Estimates, from a fitted model

Columns: ML-estimated κ_L [W m⁻¹ K⁻¹]; ML-estimated total thermal conductivity [W/(m K)]
Ba3SiAs3 = 1.06 1.04
AlOs2V = 13.8 13.0
NaIn0.28Al0.72Te2 = 0.63 0.70
AlFe2Ge = 10.7 24.4
Fe4Mg3O9 = 14.3 9.5
As7Nb6Ru16 = 3.78 3.81
NiSb3 = 3.68 21.3
Mg2Sb2Y = 4.50 3.83
Ag2CaGeO4 = 0.88 1.65
As3Ca3Cs6InSb2 = 0.58 0.57
Cu0.01Bi2Te2Se0.2S0.8 = 0.66 0.65
Mo5P0.95B2.05 = 12.3 25.4
As2K4PbS9Zn = 0.52 0.65
OSTi = 4.44 4.63
OSb = 2.59 3.54
BiKOS = 1.49 1.10